formula & space group & theory & cohesive energy [eV per atom] \\
\hline
Ru₂Zn₃₄MnTiY₄ & P2₁/c & ML-DFT (r2SCAN) & 2.33 \\
Fe₂₁Sb₃AsIr₁₆Rh₇ & Amm2 & ML-DFT (r2SCAN) & 5.62 \\
SnCo₂AuBa & I4mm & ML-DFT (r2SCAN) & 3.76 \\
Ag₄Ti₄C₃ & R3̄m & ML-DFT (r2SCAN) & 5.33 \\
TiNbNaN & P-3m1 & ML-DFT (r2SCAN) & 5.01 \\
skutterudite Os₄CeAs₁₂ & - & ML-DFT (r2SCAN) & 4.56 \\
Ti₇B₁₀OsO₆ & C222₁ & ML-DFT (r2SCAN) & 6.76 \\
BiK₂F₅ & Cmcm & ML-DFT (r2SCAN) & 3.87 \\